All values below are estimates from a machine-learned model of what the named method would give, not calculations or measurements. Some random noise has been added.

For the Pt(001)/Pd-ended delafossite-type PdCoO2(0001) boundary decorated with O at an areal density of 12.2 nm^-2 (remark: not checked against measurements), ML-predicted r2SCAN gives the impurity-modified work of separation as about 2.59 J/m².
The short answer is that the ML-predicted r2SCAN interfacial work of separation for the interface between Bi(0001) and zircon-type YVO4(100) containing 9.0e14 atoms/cm² of C (remark: not checked against measurements) is 0.2 J/m².
Note on the CuPd(110)/delafossite-type PtCoO2(01-12) interface after the addition of 7.7 atoms of S per square nanometre (remark: this method has passed no lab check, and failed one on pairs that react): film-substrate work of separation (including relaxation, with the impurity remaining on the surface where it is more stable) with ML-predicted r2SCAN+rVV10 is about 1.3 J/m2.
What does ML-predicted r2SCAN+rVV10 give for the work of separation (relaxed separated slabs minus the joined interface, per unit area, with the impurity on its preferred side) of Ni2Si(210) (Co2Si structure) coated with Ba(110), with an amount of O equivalent to 1.86 ML at the boundary (remark: this method has passed no lab check, and failed one on pairs that react)? about 0.8 J/m².
ML-predicted r2SCAN puts the interfacial work of separation for an overlayer of Ru(0001) on rutile-type OsO2(110) with 1/3 ML of H at the buried interface (remark: not checked against measurements) at 1.1 J/m².
For a film of Sb(0001) on TaN-ended Ta2N(-12-11) (ε-Fe2N structure) with 9.8e14 atoms/cm² of N at the interface (remark: not checked against measurements), we find the ML-predicted r2SCAN relaxed work of separation (cost per unit area of detaching the film, with the impurity on the more favourable face) to be 0.07 J/m2.
Turning to Pb(111)/Hf-ended HfB2(0001) (aluminium diboride structure) with 7.8e14 O atoms per square centimetre between film and substrate (remark: not checked against measurements), the ML-predicted r2SCAN relaxed separation work amounts to 0.61 J/m2.
Estimated relaxed work of separation (cost per unit area of detaching the film, with the impurity on the more favourable face) for the Cd(0001)/MoSi2(110) (molybdenum disilicide structure) interface after the addition of S at a dose of 3.8e14 cm^-2 (remark: not checked against measurements) (ML-predicted r2SCAN): 0.3 J/m².
If ML-predicted r2SCAN+rVV10 is used for TaN-ended Ta2N(11-21) (ε-Fe2N structure) covered first with Si at a coverage of 1/2 ML and then with Tl(0001) (remark: this method has passed no lab check, and failed one on pairs that react), the resulting relaxed work of separation is 1.3 J/m².
As for Pt(001) on rutile-type TiO2(100) with F at a dose of 8.6e14 cm^-2 where the two meet (remark: not checked against measurements), the work of adhesion (energy per area to part the interface into relaxed surfaces, leaving the impurity where the energy is lower) with ML-predicted r2SCAN comes out at about 1.05 J/m2.
